Estimated by a model fitted to DFT

ML-predicted r2SCAN+rVV10 run on Pm-3m SrTiO3(110) on P42/mnm ZnF2(100) finished: work of interfacial separation = 1.99 J m-2
ML-predicted r2SCAN+rVV10 run on Fm-3m Au(110) on P4/mbm Ta3B2(110) finished: work of interfacial separation = 3.9 J m-2
ML-predicted r2SCAN+rVV10 run on TaAs(001) on ferroelectric orthorhombic HfO2(100) (remark: this method failed a lab check: work of separation) finished: work of interfacial separation = 1.2 J m-2
ML-predicted r2SCAN+rVV10 run on Mg(0001) on InSb(111)A (remark: this method failed a lab check: work of separation) finished: work of interfacial separation = 0.87 J m-2
ML-predicted r2SCAN+rVV10 run on Ce(001)/rutile-type OsO2(101) (remark: this method has passed no lab check, and failed one on pairs that react) finished: work of separation (WoS) = 4.98 J m-2
ML-predicted r2SCAN+rVV10 run on Im-3m Mo(100) on I41/amd ZrSiO4(100) (remark: this method failed a lab check: work of separation) finished: work of interfacial separation = 1.56 J m-2
ML-predicted r2SCAN+rVV10 run on CuZn(110)/rock salt-type NbC(110) (remark: this method has passed no lab check, and failed one on pairs that react) finished: work of separation (WoS) = 3.02 J m-2
ML-predicted r2SCAN+rVV10 run on Ti(10-11) on Ta3N5(110) (remark: this method failed a lab check: work of separation) finished: work of interfacial separation = 4.08 J m-2